These calculated values have been blurred a little, so none is exact

We ran approximate HSE06 on one F atom in an interstitial position adjacent to one Mg atom in place of a host Si atom in 4H-SiC (space group P63mc) and found that its transition level below conduction band (0/-1) is 2.26 eV.

We ran approximate HSE06 on P on Ge's site next to Sb on Si's site in zinc-blende SiGe (an ordered alloy) and found that its binding energy (positive if they attract) (P_Ge(+1) + Sb_Si(+1) + 2 e⁻ → P_Ge–Sb_Si(0)) is 0.59 eV.

We ran approximate HSE06 on Ti on interstitial sites [+2] in Cu2O (cuprite) (remark: At the lowest form or the saddle a carrier is only weakly bound, and spreads over much of the supercell; The lowest form's or the saddle's largest moves, in the smaller cell and then in HSE06, add up to over 0.8 Å, so HSE06's value is less sure; At the highest saddle the closed shell isn't the lowest electronic state) and found that its rate-limiting migration barrier (in all three dimensions) is 0.71 eV.

When a vacant O site next to a V_O vacancy in Hf0.5Zr0.5O2 in hafnia's polar orthorhombic form, with Hf and Zr in alternate (001) planes is calculated with approximate HSE06, the reaction energy gain for v_O(0) + v_O(0) → v_O–v_O(0) is -0.04 eV.

When Co_int carrying total charge +1 in bulk hexagonal BN (unpaired electrons: 2) is calculated with approximate r2SCAN, the rate-limiting migration barrier (within the (0 0 1) plane) is 0.44 eV.

We ran approximate HSE06 on As(i) in the -1 charge state in Y3Al5O12 (space group Ia-3d) (garnet) (remark: In r2SCAN a form with the displaced host atom further from the guest, or the host further rearranged, lies up to 0.4 eV below the lowest compact form; The lowest form's or the saddle's largest moves, in the smaller cell and then in HSE06, add up to over 0.8 Å, so HSE06's value is less sure) and found that its energy barrier for diffusion (excluding formation) (in all three dimensions) is 1.03 eV.

We ran approximate HSE06 on a complex of a B_Mg substitution and an extra, interstitial H atom in MgO (space group Fm-3m) and found that its ε(+2/0) referenced to the valence band edge is 3.2 eV.

When Mn on Ga's site next to Sc on Ga's site in alpha-GaN is calculated with approximate HSE06, the energy lowering upon pairing, Mn_Ga(-1) + Sc_Ga(0) → Mn_Ga–Sc_Ga(-1) is 0.58 eV.